CaTaPt (space group P4/nmm) by ML-DFT-r2SCAN → Drude plasma frequency 3.80 eV
Pt₆Al₂B (space group Fm3̄m) by ML-DFT-r2SCAN → Drude plasma frequency 3.50 eV
InFe₅Ni₆ (space group Cmmm) by ML-DFT-r2SCAN → Drude plasma frequency 5.92 eV
ScRu2 (space group Cmmm) by ML-r2SCAN, from the Fermi surface → average plasma frequency 4.66 eV